# ML estimates for possibly hypothetical materials (not calculations)

ML-r2SCAN+rVV10 run on NiGe(101)/BaSe3(100) junction, coincidence cell 2 (remark: this method failed a lab check) finished: interfacial work of separation = 1.4 J/m^2
ML-r2SCAN+rVV10 run on AlInN2(100) [wurtzite (11-20)]/MgF2(110) junction (remark: this method failed a lab check) finished: interfacial work of separation = 1.1 J/m^2
ML-r2SCAN+rVV10 run on W2C(010)/Si3Ge(112) [diamond structure (110)] junction (remark: this method failed a lab check) finished: interfacial work of separation = 3.8 J/m^2
ML-r2SCAN+rVV10 run on HoAs(100)/Bi2O2Te(112) junction (remark: this method failed a lab check) finished: interfacial work of separation = 1.0 J/m^2
ML-r2SCAN+rVV10 run on P63/mmc PtSn(10-10) on Pnnm In4Te3(010) (remark: this method failed a lab check) finished: interfacial work of separation = 0.7 J/m^2
ML-r2SCAN+rVV10 run on CaS(100)/TmAu(110) junction, coincidence cell 3 (remark: this method failed a lab check) finished: interfacial work of separation = 1.0 J/m^2
ML-r2SCAN+rVV10 run on TbAs(100)/Nb(100) junction (remark: this method failed a lab check) finished: interfacial work of separation = 2.3 J/m^2
ML-r2SCAN+rVV10 run on Cm ScAl3N4(010) [wurtzite (11-20)] on Fm-3m CoSi2(110), fit 2 (remark: this method failed a lab check) finished: interfacial work of separation = 2.2 J/m^2
ML-r2SCAN+rVV10 run on ScB2(0001)/CdTe(110) junction (remark: this method failed a lab check) finished: interfacial work of separation = 1.8 J/m^2
ML-r2SCAN+rVV10 run on Li(110)/InSb(110) junction (remark: this method failed a lab check) finished: interfacial work of separation = 1.4 J/m^2
ML-r2SCAN+rVV10 run on BiI3(01-12)/cubic C(100) junction, coincidence cell 3 (remark: this method failed a lab check) finished: interfacial work of separation = 0.9 J/m^2
ML-r2SCAN+rVV10 run on ZnTe(110)/CuAlSe2(103) junction (remark: this method failed a lab check) finished: interfacial work of separation = 0.6 J/m^2
ML-r2SCAN+rVV10 run on Nb2Se(001)/CaPtO3(011) junction (remark: this method failed a lab check) finished: interfacial work of separation = 2.2 J/m^2
ML-r2SCAN+rVV10 run on K2O(110)/HfSe3(001) junction, coincidence cell 2 (remark: this method failed a lab check) finished: interfacial work of separation = 0.6 J/m^2
ML-r2SCAN+rVV10 run on MoP(10-10)/Zr(0001) junction, coincidence cell 2 (remark: this method failed a lab check) finished: interfacial work of separation = 4.7 J/m^2
ML-r2SCAN+rVV10 run on BaF2(111)/Zn2V2O7(021) junction (remark: this method failed a lab check) finished: interfacial work of separation = 0.7 J/m^2